Surrogate-model predictions

Compound & Functional & Work of separation W$_{sep}$ [J m-2] \\
\hline
Fm-3m TiC(100)/Fm-3m InTe(110) junction & surrogate r2SCAN+rVV10 & 0.74 \\
Pmmn Cu3Ge(001) on Pnma ZrPtGe(100) & surrogate r2SCAN+rVV10 & 3.54 \\
Pbcn Rh$_2$S$_3$(010)/F-43m AlSb(110) junction & surrogate r2SCAN+rVV10 & 1.67 \\
Pnnm RuAs2(101) on I-42m Cu2CdSiTe4(001) & surrogate r2SCAN+rVV10 & 1.19 \\